Estimates, from a fitted model

For each compound: ML-estimated elastic constant C44 [GPa]; ML-estimated atomic volume Ω [Å³]; ML-estimated melting point [K]; ML-estimated Debye temperature Θ_D [K]
Im$\bar{3}$m Mo$_3$Sb$_{6.41}$Te$_{0.59}$ = 69, 22.2, 1500, 283
P6$_3$/mmc RbPtCl$_3$ = 7.9, 27.6, 710, 137
Mn$_3$Ga$_2$(SiO$_4$)$_3$ = 83, 10.16, 1700, 633
Cs$_3$FeF$_6$ = 9.4, 20.9, 970, 205
P6$_3$mc Ni$_{0.78}$Zn$_{0.22}$O = 84, 9.40, 2000, 543
CaCe = 22.7, 40.0, 1100, 172
Rb2NbBr6 = 7.4, 33.0, 890, 120
InRu$_2$V = 111, 14.71, 1800, 380
In$_{0.4}$Mn$_{0.6}$ = 51, 17.24, 1200, 289
Fe$_{0.01}$Ru$_{0.99}$ = 192, 13.59, 2500, 547
Sr$_{0.94}$Fe$_{0.06}$O = 53, 16.89, 2200, 412
Rb3CoH5 = 5.7, 20.5, 670, 186
CrCoPd = 112, 12.99, 1500, 390
Zr(WS$_4$)$_2$ = 15.7, 25.7, 1100, 210
Dy$_2$BAs$_3$ = 34.7, 20.7, 1800, 278
LaCr$_4$Co$_8$ = 76, 12.92, 1500, 369
GaBi$_3$ = 14.3, 29.6, 470, 111
CaH$_{18}$S$_{10}$ = 5.5, 15.00, 410, 255
F2 = 1.66, 15.15, 78, 157
GeNi2 = 40.3, 11.61, 1300, 339
RbCd$_{0.95}$Mg$_{0.05}$F$_3$ = 21.6, 16.63, 1200, 307
Tl$_3$PO$_4$ = 11.5, 19.19, 830, 148
Hf9PN13 = 103, 11.76, 2400, 429
SrF = 24.1, 22.2, 1300, 277